Estimated by a model fitted to DFT

We ran ML-predicted r2SCAN on Ge migration by the interstitial mechanism in ZrO2 (P42/nmc) (tetragonal, charge +4) and found that its migration barrier is 2.44 eV.